Approximate values from a learned model for materials that may not exist (not calculations)

1L Bi2Te3 on a PdTe2 electrode was studied in ML-r2SCAN+rVV10, where its ideal work of separation (unrelaxed) equals 0.3 J/m2.

Within ML-r²SCAN, Sr4InP (C2/c) is found to have a ħω_p of 1.3 eV.

Within ML-r2SCAN+rVV10, SiO2(110) (I-42d) with a cubic Ag3PO4(110) overlayer (remark: this method failed a lab check) is found to have a work per unit area to separate the interface into two free surfaces of 1.8 J/m2.

Within ML-r²SCAN, AlTa4Se8 (F-43m) is found to have a ħω_p of 1.3 eV.

Within ML-DD-RSH-CAM, the F vacancy in Al(BF4)3 (P63/m) (remark: further charges may be stable) is found to have a trap level Et − Ev (+/0) of 9.0 eV.

Within ML-r²SCAN, Y8Ni14Ge10Ru3 (Fdd2) is found to have a ΔHf of -0.7 eV per atom.

Within ML-r2SCAN+rVV10, a (0001)-oriented surface of GeBr2 (R-3m) is found to have an ionisation energy of 6.4 eV.

HfPu3N4 (P-6m2) was studied in ML-r²SCAN, where its G-modulus equals 102 GPa.

Within ML-r²SCAN, YMg2P2 (P-3m1) is found to have a G-modulus of 51 GPa.

Within ML-HSE, the (210) surface of Eu2MgWO6 (Fm-3m) (from the bulk band edges) is found to have an ionisation energy of 3.6 eV.

BaSr2Be3O6 (Pnma) was studied in ML-r²SCAN, where its r2SCAN high-frequency relative permittivity equals 3.2.

Within ML-r²SCAN, a ScNi2 contact to CdSe(000-1) is found to have a specific interfacial energy of -0.2 J/m2.

A Be atom occupying an In lattice site in SrIn2Se4 (Fddd) was studied in ML-r2SCAN+rVV10 with HSE06 band edges (remark: further charges may be stable), where its trap level Et − Ev (0/−) equals 0.6 eV.

Al0.56Hf0.2La0.19Ti0.05O1.625 glass was studied in ML-r2SCAN+rVV10 (remark: a learned potential made the glass), where its formation energy per atom (E_form) equals -3.5 eV per atom.

the Ta impurity in Au at T = 400 K was studied in ML-r²SCAN, where its segregation free energy at grain boundaries (ΔF_seg) equals -0.2 eV.

Zr2Zn10Pt3Rh9 (P1) was studied in ML-r²SCAN, where its ħω_p equals 3.2 eV.

Within ML-r²SCAN, Cs3Mg10Al3V2O18 (R3) is found to have a bulk modulus B of 93 GPa.

Within ML-r2SCAN+rVV10, As29Sb21Si15Te35 glass (remark: a learned potential made the glass) is found to have a formation energy per atom (E_form) of 0.0 eV per atom.

Within ML-r2SCAN+rVV10, TiO2(112) (I41/amd) with a trigonal Ba3MgNb2O9(0001) overlayer (remark: this method failed a lab check) is found to have a work per unit area to separate the interface into two free surfaces of 0.7 J/m2.

SrNi2(PO4)2 (R-3) was studied in ML-r2SCAN+U (remark: without LO-TO splitting), where its ω_max(Γ) equals 1138 cm⁻¹.

Within an ML model of the study of a defect (r2SCAN, against HSE06's band edges), Al on Zr's site in Zr3N4 (Pnma) (remark: further charges may be stable) is found to have a ΔHf of the defect at EF = E_VBM + Eg/2 in its most favorable growth limit of 2.2 eV.

A Zr atom occupying a Lu lattice site in LuTaO4 (P2/c) was studied in an ML model of the study of a defect (r2SCAN, against HSE06's band edges, with one trapped carrier's self-interaction removed) (remark: further charges may be stable), where its ΔHf of the defect at EF = E_VBM + Eg/2 in its most favorable growth limit equals -1.3 eV.

A (0001)-oriented surface of Au2CuAl (R-3) was studied in ML-r²SCAN, where its E_vac − EF equals 4.7 eV.

The P vacancy in BaIn2P2 (P63/mmc) was studied in ML-DD-RSH-CAM (remark: further charges may be stable), where its trap level Et − Ev (0/−) equals 0.4 eV.